Estimates for ideal, clean interfaces

AlB2(0001)/TaN(10-11) (P-62m) was studied in ML-r2SCAN+rVV10, where its interfacial work of separation equals 2.88 J/m².
C2/c SnNb2O6(100) on R-3c Ga2O3(01-12) was studied in ML-r2SCAN+rVV10, where its interfacial work of separation equals 0.84 J/m².
Pm-3m HfRu(110) on P63/mmc Dy(10-11) was studied in ML-r2SCAN+rVV10, where its interfacial work of separation equals 3.13 J/m².
Bi(0001)/HfN(100) was studied in ML-r2SCAN+rVV10, where its interfacial work of separation equals 0.96 J/m².